Surrogate-model predictions

Task: estimate the surrogate HSE06 hybrid DFT result for Mg on Hf's site next to interstitial vanadium (V, which isn't a vacancy) in monoclinic HfO2 [P21/c] (remark: shallow levels aren't counted).
Answer: (3+/+) transition level above the valence band 0.48 eV

Task: estimate the ML-estimated HSE06 hybrid DFT result for phosphorus substituting for carbon next to a chlorine interstitial in 3C-SiC [F-43m].
Answer: pair binding energy for E_F at midgap (energy released on pairing) -0.51 eV